ML-r2SCAN with HSE06's shift gives (La2O3)0.324(HfO2)0.592(Y2O3)0.085 glass (remark: a learned potential made the glass; this method failed a lab check) a predicted E_Tauc of 5.4 eV.

ML-r2SCAN+rVV10 predicts that Au (001) bonded to FeB-type TiB (101) (remark: this method failed a lab check) has a work of separation of 3.1 J m-2.

ML-r2SCAN+rVV10 gives PtTe2 monolayer/Nb (110) a W_ad (unrelaxed) of 2.0 J m-2.

ML-r2SCAN gives a (10-2)-oriented surface of TiLaSbO6 (P2/m, no. 10) a surface energy σ of 0.9 J m-2.

ML-r2SCAN predicts that crystalline Zr3NbC4 on an amorphous Al2O3 substrate (remark: a learned potential made the glass; this method failed a lab check) has a Φ_m,eff of 4.1 eV.

ML-r2SCAN+rVV10 with HSE06 band edges predicts that a Ru7B3 (0001)/Rb2S (111) Schottky contact (remark: this method failed a lab check) has a barrier height Φ_Bn of 0.3 eV.

ML-HSE06 gives a (013)-oriented surface of Al2SbAs3O8 (Amm2, no. 38) (from the bulk band edges) an E_vac − E_VBM of 6.7 eV.

ML-r2SCAN predicts that amorphous Hf87N13 oxide (remark: a learned potential made the glass) has a zero-frequency dielectric constant of 19.

ML-DD-RSH-CAM predicts that O vacancy in Ba3SiO (Pnma) (remark: further charges may be stable) has an E(1+/0) - E_VBM of 0.4 eV.

ML-r2SCAN+rVV10 predicts that K5H3Br2 (C2/m, no. 12) has an electron effective mass m* of 0.8 m0.

an ML model of a dielectric-dependent hybrid + SOC gives a LaInO3/PbGe0.75Zr0.25O3 heterostructure, coherently strained to (001)-oriented K0.5Na0.5NbO3 (remark: this method failed a lab check) a VBM of LaInO3 relative to PbZr0.25Ge0.75O3 of -0.6 eV.

ML-HSE06 gives a C substitutional on O (C_O) in BaGaCoO3F2 (P6_3/m, no. 176) (remark: further charges may be stable) an E(1+/0) - E_VBM of 2.3 eV.